Estimates, from a fitted model

Columns: ML-estimated energy of formation [eV/atom]; ML-estimated bulk modulus [GPa]
CuBa2SeO6: -2.00, 75
TiRb2O3: -2.65, 47.4
ZrGe: -0.92, 130
Rh3Sn7: -0.42, 123
NbAl0.61V1.39 (P6_3/mmc): -0.19, 172
Cd2W6: 0.22, 227
As0.99C0.01: 0.02, 39.4
Mn2Yb: -0.10, 67
HfAl1.89Zn1.11: -0.44, 109
Gd2Pr4S3O6: -3.59, 108
Fe0.78Cr1.22O3 (R-3c): -2.12, 202
DyO0.58Se0.42F: -3.76, 113
Eu3Sn11: -0.49, 47.6
Ti0.25Zr0.75H1.5: -0.53, 120
MoCo2: -0.03, 246
RbB3S5: -0.74, 18.3
Na6Sr3B2H6O12: -2.11, 47.9
GdNdSb2: -1.28, 59
CuAs2O6: -1.29, 122
SnFeTl2S4: -0.51, 29.1
Ti4Tb2O11: -3.52, 161
ZnAl2H8: -0.02, 14.5
Hf5Si3: -0.85, 146
CrCa5O8: -2.95, 101
RhLiF4: -2.27, 63
Ca2Si3: -0.43, 62
GaPt3Ce: -0.97, 137
As4O5: -1.29, 16.9
ClF5: -0.71, 8.1
Pt5V (P6/mmm): -0.22, 261
NaH2BrO: -1.36, 20.8
AuGd4O9Sc: -3.25, 149